NaTaO₃/LaSc₀.₇₅Al₀.₂₅O₃ heterojunction, pseudomorphic on SrSnO₃(001)
functional: an ML model of a dielectric-dependent hybrid + SOC
remark: this method failed a lab check
CBO (LaAl₀.₂₅Sc₀.₇₅O₃ relative to NaTaO₃): 2.23 eV

ordered ZnSnSb₁.₅As₀.₅ (space group C2), Cu_Zn
functional: an ML model of the study of a defect (r2SCAN+rVV10, against HSE06's band edges)
remark: further charges may be stable
ΔHf of the defect at EF = E_VBM + Eg/2 in its most favorable growth limit: 0.31 eV

Ca2Zn2As3 (space group C2/m)
functional: ML-r2SCAN+rVV10, without spin-orbit coupling, averaged at 300 K, over all directions
direction-averaged hole mass: 0.36 m0

amorphous S92Mg3La3Ti2 oxide
functional: ML-HSE06 hybrid DFT
remark: a learned potential made the glass
predicted electronic gap counting tail states: 4.90 eV

ordered K₀.₄Rb₀.₆Ag₃Se₂ (space group P-3m1), temperature: 300
functional: ML-r2SCAN meta-GGA
lattice contribution to the thermal conductivity at 300 K (directional average, single isotope per element, r2SCAN + BTE): 0.33 W/m·K

β-Ga₂O₃/β-Al₀.₇₅In₀.₅Ga₀.₇₅O₃ heterojunction, pseudomorphic on β-Al₁.₅Ga₀.₅O₃(−201)
functional: an ML model of a dielectric-dependent hybrid + SOC
remark: this method failed a lab check
CBO (β-Al₀.₇₅In₀.₅Ga₀.₇₅O₃ relative to β-Ga₂O₃): 0.08 eV

ordered PbZr₀.₂₅Ti₀.₇₅O₃ (space group I4mm), N_O
functional: ML-r2SCAN with HSE06 band edges
remark: further charges may be stable
(-1/0) defect level above the top of the valence band: 0.71 eV

Te2Sr2SbAs (space group P21)
functional: ML-r2SCAN+rVV10
average electron effective mass: 0.35 m0

iodine in rhodium at 500 K
functional: ML-r2SCAN meta-GGA
intergranular segregation free energy: -1.34 eV

monolayer antimonene on Zn(10-10)
functional: ML-r2SCAN+rVV10 with HSE06 band edges
remark: this method failed a lab check
φBn: 0.79 eV

LiScB2Se4 (space group P2221)
functional: ML-r2SCAN meta-GGA
lattice contribution to the thermal conductivity at 300 K (directional average, single isotope per element, r2SCAN + BTE): 1.91 W/m·K

amorphous Ti63Ni37
functional: ML-r2SCAN meta-GGA
remark: a learned potential made the glass
formation energy relative to the pure elements: -0.20 eV atom⁻¹

In₀.₉₃₇₅Al₀.₀₆₂₅As₀.₁₈₇₅P₀.₈₁₂₅/GaSb heterojunction, pseudomorphic on In₀.₅Ga₀.₅As(001)
functional: ML-HSE06 + SOC
remark: this method failed a lab check
CBO (GaSb relative to In₀.₉₃₇₅Al₀.₀₆₂₅As₀.₁₈₇₅P₀.₈₁₂₅): 0.55 eV

In₃Se₄S (space group Cm)
functional: ML-r2SCAN+rVV10
B0: 29.5 GPa

Mg₆IrAu₅ (space group Cmmm), (2 0 1) surface
functional: ML-r2SCAN meta-GGA
electron work function: 4.07 eV

TiSe/diamond(001) interface
functional: ML-r2SCAN with HSE06 band edges
remark: this method failed a lab check
φBn: 3.88 eV